| Crystal | Symmetry | System | Method | Remark | Result |
|---|---|---|---|---|---|
| Bi3UMg6I4Cl3 | I-4 | - | ML-HSE06 | - | predicted band gap Eg 1.13 eV |
| ScMg4La3P4 | Cmm2 | neutral vacancy on the P sublattice (V_{P}), P-rich | ML-r2SCAN | - | E_form 4.08 eV |
| Sn2RhMg | Pnma | - | ML-r2SCAN | - | formation energy -0.37 eV atom⁻¹ |
| Sn8Ba8O23 | C2 | - | ML-r²SCAN+U | - | formation energy -2.46 eV atom⁻¹ |
| film of crystalline Ti3TaC4 on amorphous Al2O3 | - | - | ML-r2SCAN | a learned potential made the glass | work of separation with slabs frozen at the interface geometry 1.11 J/m^2 |
| a-Si3C7 (density 2.412 g/cm³) | - | - | ML-r²SCAN+rVV10 | a learned potential made the glass | energy of formation ΔEf 0.52 eV atom⁻¹ |
| CrAg2O4 | Fd-3m | - | ML-r2SCAN | - | static relative permittivity 12.3 |
| InTi6Zr2(10-11) surface | P6/mmm | - | ML-BEEF-vdW, on RPBE's structures | - | E_ads of CO (BEEF-vdW) -3.26 eV |
| CuSi3PtC4N8 | P-1 | - | ML-r²SCAN+rVV10 | - | average electron effective mass 11.6 m_e |
| Li4Cd3Si2O8(O2) | C2221 | - | ML-r2SCAN | - | formation energy -2.07 eV atom⁻¹ |
| 1L PbI2 contacted by TiTe2 | - | - | ML-r²SCAN+rVV10 with HSE06 band edges | this method failed a lab check | n-type SBH 0.78 eV |
| Si(001)/Nb3Sb interface | - | - | ML-r²SCAN with HSE06 band edges | this method failed a lab check | n-type SBH 0.37 eV |
| a-S0.6Sb0.29Ge0.11 | - | - | an ML model of a learned potential | - | density 3.63 g/cc |
| FeInO3 | P1 | - | ML-r2SCAN | - | direction-averaged coefficient of linear thermal expansion (CLTE) at room temperature 6.8 ppm/K |
| AlNi5Re(1 0 1) surface | Immm | - | ML-r2SCAN | - | specific surface energy 2.45 J/m^2 |
| CdYCsSe3 | Cmcm | - | ML-r²SCAN+rVV10 | without LO-TO splitting | highest-frequency Γ mode without LO–TO splitting 219 cm⁻¹ |
| Sr3Zr4CoB4Ir | R-3m | - | ML-r2SCAN | - | modulus of elasticity in shear 38.9 GPa |
| Fr3Al2H9 | P63/mmc | - | ML-r2SCAN | - | average electron effective mass 0.52 m_e |
| amorphous silicon-nitrogen (85 at.% Si and 15 at.% N, density 2.448 g/cm³) | - | - | ML-r²SCAN+rVV10 | a learned potential made the glass | energy of formation ΔEf 0.00 eV atom⁻¹ |
| Ni7GeO12 | P1 | - | ML-r²SCAN+U+rVV10 | - | B0 199 GPa |
| Cd4Ag5P8Cl5(1 0 -1) surface | C2/m | from the bulk band edges | ML-HSE06 | - | IP 6.01 eV |
| NaMgZnInTe4 | Pc | - | ML-HSE06 | - | predicted band gap Eg 2.25 eV |
| Sn2Hg2ThRa | P-6m2 | - | ML-PBEsol | - | modulus of elasticity in shear 27.7 GPa |
| Ni0.65Fe0.19B0.16 metallic glass | - | - | ML-r2SCAN | a learned potential made the glass | energy of formation ΔEf -0.02 eV atom⁻¹ |